{"formula": "Mg₁₇Cr₁₁Pb intermetallic", "sg": "Cm, No. 8", "xc": "ML-DFT (r2SCAN)", "formation energy [eV atom⁻¹]": 0.13}
{"formula": "non-crystalline Zr₁₈.₁W₇.₂Ta₄.₈O₆₉.₉", "xc": "ML-DFT (r2SCAN)", "remark": "a learned potential made the glass", "static relative permittivity": 18.5}
{"formula": "K₄SnSiSe₆", "sg": "P1, No. 1", "xc": "ML-r2SCAN+rVV10", "effective mass (holes) [m_e]": 3.9}
{"formula": "MgTi2O5", "sg": "P21", "xc": "ML-r2SCANh", "estimated band-gap energy [eV]": 4.21}
{"formula": "Na₃La₈PtNb₄O₂₄", "sg": "P1̄, No. 2", "case": "(1 1 0) facet", "xc": "ML-DFT (r2SCAN)", "surface formation energy [J m⁻²]": 0.92}
{"formula": "non-crystalline Ge–Hf–O–N (29.3 at.% Ge, 10.3 at.% Hf, 23 at.% O and 37.5 at.% N)", "xc": "ML-r2SCAN with HSE06's shift", "remark": "a learned potential made the glass; this method failed a lab check", "estimated E_g (Tauc) [eV]": 3.23}
{"formula": "amorphous Si73Al27 oxynitride with 40% N", "xc": "an ML model of a learned potential", "density [g/cm^3]": 2.73}
{"formula": "Bi₂SF₄", "sg": "Cm, No. 8", "xc": "ML-hybrid DFT (HSE06)", "estimated band-gap energy [eV]": 3.20}
{"formula": "CaEr₂Si₂N", "sg": "I4/mmm, No. 139", "xc": "ML-DFT (r2SCAN)", "compression modulus [GPa]": 87}
{"formula": "Mn2NbRu", "sg": "P4/mmm", "xc": "ML-DFT (r2SCAN)", "ħω_p [eV]": 4.22}
{"formula": "LiZr₃Sc₃Cu₂Te₈S₄", "sg": "Fdd2, No. 43", "xc": "ML-hybrid DFT (HSE06)", "estimated band-gap energy [eV]": 0.60}
{"formula": "CuAu(101) on LiF(110) (rock salt structure)", "xc": "ML-r2SCAN+rVV10", "remark": "this method failed a lab check", "interfacial work of separation [J m⁻²]": 0.52}